Surrogate-model predictions

[ML-predicted r2SCAN+rVV10] cubic CoAl (110) covered by orthorhombic Ru5Si3 (110): ideal work of separation (W_sep) = 4.65 J/m²
[ML-predicted r2SCAN+rVV10] tetragonal PrSF (001) covered by tetragonal TiAl (110) (remark: this method failed a lab check: work of separation): ideal work of separation (W_sep) = 1.74 J/m²
[ML-predicted r2SCAN+rVV10] rhombohedral TlBiS2 (01-12) covered by cubic SrHg (100) (remark: this method failed a lab check: work of separation): ideal work of separation (W_sep) = 1.81 J/m²
[ML-predicted r2SCAN+rVV10] hexagonal CdSe (11-20) covered by tetragonal RuO2 (100) (remark: this method failed a lab check: work of separation): ideal work of separation (W_sep) = 0.53 J/m²
[ML-predicted r2SCAN+rVV10] hexagonal Ru (0001) covered by hexagonal ZrB2 (10-11): ideal work of separation (W_sep) = 4.78 J/m²
[ML-predicted r2SCAN+rVV10] tetragonal Pt3Ge (211) covered by TiSi2 (001) [Fddd]: ideal work of separation (W_sep) = 3.86 J/m²
[ML-predicted r2SCAN+rVV10] ZrO2-terminated cubic perovskite-type BaZrO3 (001) with a Pd (111) overlayer (remark: this method failed a lab check: a work of adhesion's change between two substrates): separation work = 1.39 J/m²
[ML-predicted r2SCAN+rVV10] hexagonal ScB2 (11-20) covered by cubic LaMg3 (100): ideal work of separation (W_sep) = 2.86 J/m²
[ML-predicted r2SCAN+rVV10] Pnma Ir2Si(010) on Cmcm Pd3S(001): ideal work of separation (W_sep) = 3.11 J/m²
[ML-predicted r2SCAN+rVV10] trigonal CaI2 (0001) covered by rhombohedral Bi (0001) (remark: this method failed a lab check: work of separation): ideal work of separation (W_sep) = 0.25 J/m²
[ML-predicted r2SCAN+rVV10] tetragonal In (101) covered by cubic Mo3Si (111): ideal work of separation (W_sep) = 2.84 J/m²
[ML-predicted r2SCAN+rVV10] TiAl-terminated antiperovskite-type Ti3AlN (001) with a Re (0001) overlayer (remark: this method has passed no lab check, and failed one on pairs that react): separation work = 4.23 J/m²
[ML-predicted r2SCAN+rVV10] P63/mmc Ru2B3(10-12) on Fm-3m LiH(100) (remark: this method failed a lab check: work of separation): ideal work of separation (W_sep) = 1.83 J/m²
[ML-predicted r2SCAN+rVV10] Ce(111) on OsO2(110) (rutile structure) (remark: this method has passed no lab check, and failed one on pairs that react): separation work = 4.92 J/m²
[ML-predicted r2SCAN+rVV10] R-3 CaMgC2O6(10-11) on P3121 GeO2(10-10): ideal work of separation (W_sep) = 1.52 J/m²
[ML-predicted r2SCAN+rVV10] C2/m TaSb2(001) on Pnma SrH2(100) (remark: this method failed a lab check: work of separation): ideal work of separation (W_sep) = 1.97 J/m²
[ML-predicted r2SCAN+rVV10] monoclinic TaSe3 (10-1) covered by cubic Rh (111): ideal work of separation (W_sep) = 1.15 J/m²
[ML-predicted r2SCAN+rVV10] cubic BaZrO3 (100) covered by rhombohedral KSmS2 (10-14): ideal work of separation (W_sep) = 1.34 J/m²
[ML-predicted r2SCAN+rVV10] I4/mmm TiGa3(112) on Cmcm NaAlF4(010) (remark: this method failed a lab check: work of separation): ideal work of separation (W_sep) = 0.26 J/m²
[ML-predicted r2SCAN+rVV10] TiSi2 (021) [Cmcm] covered by rhombohedral LaCuO3 (11-20): ideal work of separation (W_sep) = 3.33 J/m²
[ML-predicted r2SCAN+rVV10] rhombohedral CuCrO2 (01-12) covered by tetragonal CrO2 (110) (remark: this method failed a lab check: work of separation): ideal work of separation (W_sep) = 1.31 J/m²
[ML-predicted r2SCAN+rVV10] I4/mmm K2UO4(001) on I-4 Cu2ZnGeTe4(001): ideal work of separation (W_sep) = 0.6 J/m²
[ML-predicted r2SCAN+rVV10] cubic ZnTe (100) covered by cubic BP (100): ideal work of separation (W_sep) = 2.2 J/m²
[ML-predicted r2SCAN+rVV10] TiO2 (112) [I41/amd] covered by tetragonal Ta2Se (001) (remark: this method failed a lab check: work of separation): ideal work of separation (W_sep) = 0.35 J/m²
[ML-predicted r2SCAN+rVV10] tetragonal In (001) covered by orthorhombic PdSi (111): ideal work of separation (W_sep) = 1.85 J/m²
[ML-predicted r2SCAN+rVV10] rhombohedral CaCO3 (10-11) covered by orthorhombic CsCuO (110): ideal work of separation (W_sep) = 0.72 J/m²
[ML-predicted r2SCAN+rVV10] P63/mmc Be(10-11) on P63/mmc Ti2GaN(10-10): ideal work of separation (W_sep) = 1.9 J/m²
[ML-predicted r2SCAN+rVV10] rutile-type RuO2 (100) with an Ag (001) overlayer (remark: this method has passed no lab check, and failed one on pairs that react): separation work = 1.31 J/m²
[ML-predicted r2SCAN+rVV10] CoO-terminated delafossite-type PtCoO2 (01−11) with a CuAu (101) overlayer (remark: this method has passed no lab check, and failed one on pairs that react): separation work = 1.99 J/m²
[ML-predicted r2SCAN+rVV10] orthorhombic Cu3Sn (001) covered by hexagonal Ta2GaC (0001): ideal work of separation (W_sep) = 3.67 J/m²
[ML-predicted r2SCAN+rVV10] tetragonal NbGa3 (001) covered by hexagonal Zn (0001): ideal work of separation (W_sep) = 2.19 J/m²
[ML-predicted r2SCAN+rVV10] tetragonal NbAs (001) covered by cubic Nb3Ge (100): ideal work of separation (W_sep) = 4.16 J/m²